Surrogate-model predictions

| crystal | functional | remark | work of separation [J/m²] |
|---|---|---|---|
| ThGe(100) (Fm-3m)/RuAl(100) (Pm-3m) | ML-estimated r²SCAN+rVV10 | - | 5.32 |
| Ho(10-10) (P6_3/mmc)/Pt2Si(100) (I4/mmm) | ML-estimated r²SCAN+rVV10 | - | 3.98 |
| AlB2(10-12) (P6/mmm)/KN3(001) (I4/mcm) | ML-estimated r²SCAN+rVV10 | this method failed a lab check: work of separation | 1.14 |
| Pbcn Mo2C(101) on P63/mmc Ti2AlC(0001) | ML-estimated r²SCAN+rVV10 | - | 4.56 |